Estimates for ideal, clean interfaces

compound, functional, remark, work of separation W_sep [J m⁻²]
hexagonal Ta2AlC(0001)/tetragonal Sn(101) junction, estimated r2SCAN+rVV10, -, 3.38
trigonal Ta2C(0001)/cubic TaIr3(110) junction, estimated r2SCAN+rVV10, -, 6.63
D0a Cu3Al(100)/tetragonal TaO2(100) junction, estimated r2SCAN+rVV10, -, 1.21
cubic Ir(111)/body-centered cubic Ta(110) junction, estimated r2SCAN+rVV10, -, 6.35
FeB-type TiB(210)/tetragonal NbTe4(111) junction, estimated r2SCAN+rVV10, -, 2.08
rhombohedral MoB2(10-11)/hexagonal KSnAs(10-10) junction, estimated r2SCAN+rVV10, this method failed a lab check: work of separation, 1.36
Os(0001)/IrO2(101), estimated r2SCAN+rVV10, "this method has passed no lab check, and failed one on pairs that react", 3.39
cubic TiN(100)/kesterite-type Cu2ZnSnS4(100) junction, estimated r2SCAN+rVV10, this method failed a lab check: work of separation, 1.01
tetragonal Cu2ZnGeSe4(001)/t-ZrO2(001) junction, estimated r2SCAN+rVV10, -, 0.44
Pm-3m LaCd(100) on R-3m RbErS2(10-11), estimated r2SCAN+rVV10, this method failed a lab check: work of separation, 1.22
cubic LaRu2(110)/tetragonal PdHg(110) junction, estimated r2SCAN+rVV10, -, 2.56
cubic Sc3InN(111)/orthorhombic Cu3Sn(100) junction, estimated r2SCAN+rVV10, -, 2.61